Estimates, from a fitted model

For each compound: ML-estimated volume per atom [Å³]; ML-estimated Debye temperature Θ_D [K]; ML-estimated formation enthalpy [eV/atom]; ML-estimated melting temperature T_m [kelvin]; ML-estimated linear thermal expansion coefficient [×10⁻⁶ K⁻¹]
CaMnN3 12.48, 460, -0.50, 1200, 16
C8FeSe7Sn3W5 20.2, 200, 0.06, 1200, 11
Ba2O4Tm 17.76, 310, -3.24, 2000, 12
KNiO9Ta3 12.65, 410, -2.76, 2100, 6.8
Bi2CoLi8O10 9.89, 440, -1.75, 1200, 19
EuOPd 16.74, 270, -2.08, 1800, 13
Li0.9Sc0.93Zr0.07O2 10.45, 670, -3.35, 2200, 14
K2PdS2 24.1, 260, -1.07, 1100, 25
MnN9Ru2Sr3 13.93, 350, -0.38, 1300, 12
AsNaPdS4 23.1, 200, -0.51, 760, 23
Sr2TaPO6 13.79, 370, -3.12, 1900, 11
CeMg2 28.0, 240, -0.12, 1000, 16
B6Cs3NdO12 15.58, 290, -2.76, 1200, 17
Er2InFe0.04Ru0.96 22.3, 230, -0.55, 1400, 12
Cu11F8La5 (space group Pmmn) 15.71, 280, -1.79, 1300, 18
PbTi0.38Sn0.62O3 13.31, 310, -1.95, 1500, 9
La1.98Pr0.02O3 17.05, 340, -3.74, 2400, 14
FeBiSe3 24.3, 180, -0.34, 1000, 14
BLu6Sn4 23.6, 240, -0.73, 1900, 12
BC2O6Rb 12.80, 380, -1.96, 860, 26
AlGaNa4O29Ti12 12.17, 560, -3.09, 1600, 9
Ba4Tl2Sn3S11 28.7, 180, -1.30, 1200, 15
As3CuO9Tl 14.10, 320, -1.28, 1100, 9
C4CuN4S4Zn 18.82, 220, 0.13, 600, 15
Ca3K3P4Tm 28.5, 280, -1.04, 1400, 18
Cl2H4KO6RbSe2 16.22, 220, -1.20, 530, 34
Cl4NNiO3Rb3 23.6, 180, -1.44, 690, 33
KMo3Cl9 (space group P-31m) 24.4, 180, -1.33, 740, 26
Nd0.75La1.25NaNiO6 12.41, 410, -2.54, 1700, 14
Co2GeSe4 19.01, 260, -0.39, 1100, 13
POs2O6 11.21, 420, -1.48, 1500, 5.0
Ce2K5Mo6NaO24 (space group C2/m) 17.03, 300, -2.45, 1200, 17